{"compound": "Cs2CuBr3F", "space_group": "Amm2", "method": "ML-HSE06", "estimated electronic band gap [eV]": 2.6}